Rough figures, taken from calculations and perturbed at random

With approximate HSE06, we obtain for Y on the Hf site adjacent to N on the O site in HfO2 in Pca21 an E_bind (N_O^{1+} + Y_Hf^{1-} → (N_O–Y_Hf)^{0}, > 0 is attractive) of -0.02 eV.